{"compound": "Fe4SiO8", "space_group": "C2/m", "method": "ML-DFT (r2SCAN)", "hole effective mass [m0]": 4.0}
{"compound": "Rb2TcS3I4Br14", "space_group": "C2/c", "method": "ML-r²SCAN+rVV10", "hole effective mass [m0]": 5.0}
{"compound": "Co3Si2O5Cl4", "space_group": "Cmm2", "method": "ML-r²SCAN+U", "hole effective mass [m0]": 8.1}
{"compound": "rubidium sodium rhodium fluoride (Rb2NaRhF6)", "space_group": "P-3m1", "method": "ML-r²SCAN+rVV10", "hole effective mass [m0]": 27.3}
{"compound": "BaSrIn2Si10Se17", "space_group": "Cmmm", "method": "ML-r²SCAN+rVV10", "hole effective mass [m0]": 1.39}
{"compound": "C22H16N2", "space_group": "P-1", "method": "ML-r²SCAN+rVV10", "hole effective mass [m0]": 4.6}
{"compound": "C8H22N2O7", "space_group": "P21", "method": "ML-r²SCAN+rVV10", "hole effective mass [m0]": 16.4}
{"compound": "Se12H8O3", "space_group": "P-1", "method": "ML-r²SCAN+rVV10", "hole effective mass [m0]": 2.89}
{"compound": "MgBr2 (magnesium dibromide)", "space_group": "R-3m", "method": "ML-r²SCAN+rVV10", "hole effective mass [m0]": 1.76}
{"compound": "K2BeF4 (potassium fluoroberyllate)", "space_group": "Amm2", "method": "ML-DFT (r2SCAN)", "hole effective mass [m0]": 10.1}
{"compound": "C6H4CoN4O2", "space_group": "P212121", "method": "ML-r²SCAN+rVV10", "hole effective mass [m0]": 15.7}
{"compound": "RbHBrF", "space_group": "Cm", "method": "ML-r²SCAN+rVV10", "hole effective mass [m0]": 3.00}
{"compound": "C14H12CaN8S2", "space_group": "P-1", "method": "ML-r²SCAN+rVV10", "hole effective mass [m0]": 9.4}
{"compound": "Sr3MnO5", "space_group": "Immm", "method": "ML-DFT (r2SCAN)", "hole effective mass [m0]": 1.92}
{"compound": "Cs2NbCl5Br", "space_group": "I4mm", "method": "ML-r²SCAN+rVV10", "hole effective mass [m0]": 15.7}
{"compound": "lithium cerium oxide (Li3CeO4)", "space_group": "I4/mmm", "method": "ML-DFT (r2SCAN)", "hole effective mass [m0]": 1.76}
{"compound": "hafnium zirconium oxide (Hf2ZrO6)", "space_group": "P-31m", "method": "ML-DFT (r2SCAN)", "hole effective mass [m0]": 1.68}
{"compound": "Cs2SeBr6", "space_group": "Fm-3m", "method": "ML-r²SCAN+rVV10", "hole effective mass [m0]": 1.84}
{"compound": "Sr2Li7BeReO10", "space_group": "Fm-3m", "method": "ML-DFT (r2SCAN)", "hole effective mass [m0]": 2.56}
{"compound": "K2TlAsCl6", "space_group": "R3", "method": "ML-r²SCAN+rVV10", "hole effective mass [m0]": 0.40}
{"compound": "SrGa2SeS3", "space_group": "Fddd", "method": "ML-DFT (r2SCAN)", "hole effective mass [m0]": 1.06}
{"compound": "SrNbSbF12", "space_group": "P1", "method": "ML-DFT (r2SCAN)", "hole effective mass [m0]": 28.6}
{"compound": "calcium platinum oxide (Ca2PtO4)", "space_group": "Pbam", "method": "ML-DFT (r2SCAN)", "hole effective mass [m0]": 1.93}
{"compound": "ordered Rb0.5Na0.5H", "space_group": "P4/nmm", "method": "ML-DFT (r2SCAN)", "hole effective mass [m0]": 1.78}
{"compound": "SrCaSnRu2O8", "space_group": "Amm2", "method": "ML-r²SCAN, averaged at 300 K, over all directions", "⟨m_h*⟩ [m0]": 2.34}
{"compound": "strontium yttrium uranium phosphide (Sr3Y2UP6)", "space_group": "C2/m", "method": "ML-r²SCAN+rVV10", "hole effective mass [m0]": 1.19}
{"compound": "Cu(NO3)2 (cupric nitrate)", "space_group": "P41212", "method": "ML-DFT (r2SCAN)", "hole effective mass [m0]": 9.8}
{"compound": "AgBiP2O7", "space_group": "P21/c", "method": "ML-DFT (r2SCAN)", "hole effective mass [m0]": 12.7}
{"compound": "ThHTeCl", "space_group": "R3m", "method": "ML-r²SCAN+rVV10", "hole effective mass [m0]": 1.20}
{"compound": "Tl2O2BrCl", "space_group": "Pmm2", "method": "ML-r²SCAN+rVV10", "hole effective mass [m0]": 1.49}
{"compound": "InAsO3", "space_group": "R-3", "method": "ML-r²SCAN+U", "hole effective mass [m0]": 2.32}
{"compound": "Y2Sc4Nb2S12O13", "space_group": "P2/c", "method": "ML-DFT (r2SCAN)", "hole effective mass [m0]": 2.68}